## Bi₄CdO₉ (P2/c)
ML-r2SCAN results
formation energy per atom: -1.08 eV atom⁻¹

## La3Zr6FeAs12 (Immm)
ML-r2SCAN results
formation energy per atom: -1.21 eV atom⁻¹

## Ca₃Tl₆Ag₂SnF₁₆ (P4/mbm)
ML-r2SCAN results
formation energy per atom: -2.60 eV atom⁻¹

## Be2AlPN4 (P-4m2)
ML-r2SCAN results
formation energy per atom: -1.26 eV atom⁻¹

## Ti17Si7Ni13Rh4N4 (Pnma)
ML-r2SCAN results
formation energy per atom: -0.98 eV atom⁻¹

## Sc₂CrAuC (P4/mmm)
ML-LDA results
formation energy per atom: -0.55 eV atom⁻¹

## Zr2SbNb (P63/mmc)
ML-r2SCAN results
formation energy per atom: -0.47 eV atom⁻¹

## BaSrTe4P8 (Pnma)
ML-r²SCAN+rVV10 results
formation energy per atom: -0.53 eV atom⁻¹

## ScNiRu₄Ge₂ (P4/mmm)
ML-r2SCAN results
formation energy per atom: -0.34 eV atom⁻¹

## Cu₂SrSiHf₄ (I4̄2m)
ML-r2SCAN results
formation energy per atom: -0.19 eV atom⁻¹

## LiPrU₂O₈ (I4̄)
ML-r2SCAN results
formation energy per atom: -3.32 eV atom⁻¹

## GaAlBi₂ (P4̄m2)
ML-r2SCAN results
formation energy per atom: 0.01 eV atom⁻¹

## Ni₂MnLa₆ (C2/m)
ML-r²SCAN+rVV10 results
formation energy per atom: -0.08 eV atom⁻¹

## FrRb₆SrCuCl₁₄ (Pmma)
ML-r²SCAN+rVV10 results
formation energy per atom: -1.89 eV atom⁻¹

## Cr5Se2S3Cl5 (Pmmn)
ML-r²SCAN+rVV10 results
formation energy per atom: -1.22 eV atom⁻¹

## Sr₇Al₆In₂Pd₄ (P6₃mc)
ML-PBEsol results
formation energy per atom: -0.54 eV atom⁻¹